Estimates, from a fitted model

# ML-estimated E_g [electronvolts]; ML-estimated bulk modulus [GPa]
lanthanum erbium selenide (La3ErSe6), 1.4, 68
Ga0.9Co0.1N, 2.9, 190
CsSn0.32Ge0.68Br3 [R3m], 2.3, 15
Ca3Si0.45Ge0.55O [Imma], 0.8, 67
CsErGeS4, 3.2, 26
potassium silver selenide (KAg5Se3), 0.78, 42
NOsS, 1.3, 240
potassium iron oxide (K5FeO4), 2.2, 42
nickel zinc oxide (Ni0.96Zn0.04O), 3.8, 190
Cs0.4K0.6SbP2S6, 2.8, 18
sodium manganese tin sulfide (Na2MnSn3S8), 1.7, 36
CrSnTe3 [R-3], 0.20, 33
Cs2HfCl3F3, 6.9, 18
GeCrS3, 1.4, 40
cesium cadmium mercury sulfide (Cs2Cd0.1Hg5.9S7), 1.6, 37
Ba2.9Sr0.1Ga2P4S16, 3.5, 30